Approximate values from a learned model for real and hypothetical materials (not calculations)

tetragonal yttrium disilicide (103) deposited on α-ThSiO₄(100) by ML-r2SCAN+rVV10 with HSE06 band edges (remark: this method failed a lab check) → hole Schottky barrier 4.55 eV
gold(001)/dinickel boride (112) (CuAl2 type) by ML-r2SCAN+rVV10 (remark: this method failed a lab check) → contact angle (CA) 0 deg